According to ML-DFT-r2SCAN, ScVNi2 (space group Fm-3m, cubic) has a predicted band gap of 0.0 eV.

According to ML-DFT-r2SCAN, Ag2Pd3O9 (space group Cmmm, orthorhombic) has a predicted band gap of 0.0 eV.

At the ML-DFT-r2SCAN level, PtHfRu2 (space group Fm-3m) shows a predicted band gap of 0.0 eV.

At the ML-DFT-r2SCAN level, YbNb7O19 (space group P321) shows a predicted band gap of 0.8 eV.